Machine-learning estimates, not calculations

{"compound": "GaN (gallium nitride)", "system": "Al_Ga-Cl_N associate", "method": "ML-estimated HSE06 hybrid DFT", "E_bind ((Al_Ga-Cl_N)^0 formed from Al_Ga^0 + Cl_N^0, positive = bound) [eV]": 0.15}